Estimated by a model fitted to DFT

estimated r2SCAN+rVV10 run on Te2O5(001) [P21]/Ba3P2O8(0001) [R-3m] interface finished: work of separation (WoS) = 0.32 J/m²
estimated r2SCAN+rVV10 run on Hf(10-10) [P63/mmc]/RbN3(101) [I4/mcm] interface (remark: this method failed a lab check: work of separation) finished: work of separation (WoS) = 1.72 J/m²
estimated r2SCAN+rVV10 run on V3Sb(110) [Pm-3n]/AuSn4(110) [Ccce] interface finished: work of separation (WoS) = 3.58 J/m²
estimated r2SCAN+rVV10 run on I-42d CdSnAs2(110) on F-43m LiAlSi(110) finished: work of separation (WoS) = 1.7 J/m²
estimated r2SCAN+rVV10 run on Ni3Ge(111) [Pm-3m]/Rb2Te(111) [Fm-3m] interface (remark: this method failed a lab check: work of separation) finished: work of separation (WoS) = 0.67 J/m²
estimated r2SCAN+rVV10 run on Ni3Sn4(001) [C2/m]/AcOCl(001) [P4/nmm] interface (remark: this method failed a lab check: work of separation) finished: work of separation (WoS) = 0.42 J/m²
estimated r2SCAN+rVV10 run on Ti3Al(0001) [P63/mmc]/Ag2SeO4(001) [Fddd] interface (remark: this method failed a lab check: work of separation) finished: work of separation (WoS) = 6.24 J/m²
estimated r2SCAN+rVV10 run on InN(11-20) [P63mc]/ZnFe2O4(100) [Fd-3m] interface finished: work of separation (WoS) = 2.35 J/m²